Estimated by a model fitted to DFT

We ran surrogate HSE06 on a missing Zn atom paired with a K_i interstitial in zinc-blende ZnS (remark: shallow levels aren't counted) and found that its E(+1/-1) − E_VBM is 0.49 eV.
When a nearest-neighbor pair of a Cr_i interstitial and a lithium atom occupying a gallium site in beta-Ga2O3 (C2/m) is calculated with estimated HSE06 (remark: shallow levels aren't counted), the 0/-1 charge-state transition energy above the VBM is 3.92 eV.
We ran ML-HSE06 on the Ni_i defect next to the Si_Hf substitutional defect in monoclinic HfO2 (remark: shallow levels aren't counted) and found that its transition level above valence band (+1/0) is 3.21 eV.
We ran ML-predicted HSE06 on one Ga atom in place of a host Zr atom immediately neighbouring Cu at a site normally held by Zr in HfZrO4 (Pc) (an ordered alloy) (remark: shallow levels aren't counted) and found that its thermodynamic -3/-4 level above the valence band is 3.24 eV.
We ran estimated HSE06 on a complex of C replacing an O atom and Zr at a Sn site in rutile SnO2 (remark: shallow levels aren't counted) and found that its E(+2/-1) − E_VBM is 2.7 eV.
We ran ML-estimated HSE06 on the Ga monovacancy and the O_i defect side by side in zinc-blende GaP (F-43m) (remark: shallow levels aren't counted) and found that its -1/-2 charge-state transition energy above the VBM is 1.21 eV.
We ran surrogate HSE06 on F on S's site next to Fe on W's site in bulk 2H-WS2 (remark: shallow levels aren't counted) and found that its thermodynamic +1/-1 level above the valence band is 0.29 eV.
When Cd substituting for Sc in the first coordination shell of the Zr-on-Sc substitution in bixbyite Sc2O3 is calculated with surrogate HSE06 (remark: shallow levels aren't counted), the (0/-2) level measured from the valence band maximum is 5.42 eV.
When As on N's site next to Ge on Al's site in wurtzite AlN is calculated with ML-predicted HSE06 (remark: shallow levels aren't counted), the +3/+2 charge-state transition energy above the VBM is 0.04 eV.
When the V_N-Ga_i complex in wurtzite GaN is calculated with surrogate HSE06 (remark: shallow levels aren't counted), the transition level above valence band (+3/+2) is 1.19 eV.
We ran ML-predicted HSE06 on cadmium at a silicon site next to silicon at a hafnium site in hafnon (HfSiO4) (remark: shallow levels aren't counted) and found that its transition level above valence band (-1/-2) is 1.95 eV.
We ran ML-HSE06 on an extra Co atom between lattice sites as a nearest neighbour of a single Mo atom replacing Al in theta-Al2O3 (remark: shallow levels aren't counted) and found that its +2/+1 ionization level above the VBM is 2.94 eV.
When substitutional vanadium neighboring a fluorine interstitial in diamond (C) is calculated with surrogate HSE (remark: shallow levels aren't counted), the (2-/-) double acceptor level above the valence band is 4.95 eV.
When As substituting for In immediately neighbouring substitutional W on the In site in cubic InP (F-43m) is calculated with ML-HSE06 (remark: shallow levels aren't counted), the +2/+1 thermodynamic level (from VBM) is 0.73 eV.
When Re replacing a B atom beside a C atom occupying a B site in BN (F-43m) is calculated with surrogate HSE06 (remark: shallow levels aren't counted), the transition level above valence band (-1/-2) is 5.34 eV.
We ran surrogate HSE06 on interstitial Cl next to interstitial H in ceria (CeO2) (remark: shallow levels aren't counted) and found that its thermodynamic +3/+2 level above the valence band is 0.31 eV.
When Hf on Y's site next to interstitial N in bixbyite Y2O3 is calculated with ML-HSE06 (remark: shallow levels aren't counted), the thermodynamic +2/+1 level above the valence band is 2.08 eV.
When a complex of Ag replacing a Si atom and Te at a Si site in 4H-SiC (P63mc) is calculated with ML-HSE06 (remark: shallow levels aren't counted), the transition level above valence band (+2/+1) is 0.12 eV.
We ran ML-HSE06 on one Ge atom in place of a host Si atom with a single N vacancy as its nearest neighbour in orthorhombic Si2N2O (remark: shallow levels aren't counted) and found that its +1/0 thermodynamic level (from VBM) is 2.86 eV.
We ran ML-predicted HSE06 on S on O's site next to Ta on Ge's site in rutile GeO2 (P42/mnm) (remark: shallow levels aren't counted) and found that its E(+5/+3) − E_VBM is 0.29 eV.